Estimates from a network trained on simulations for known or invented materials (not calculations)

Crystal; Space group; Case; Functional; Result
Hf8Mn3FeCo3Pt; P21/m; (001) surface; ML-r2SCAN; WF 4.0 eV
La2Ni3/H-terminated diamond(100) Schottky junction; -; -; ML-r2SCAN; interfacial energy γ 1.0 J m⁻²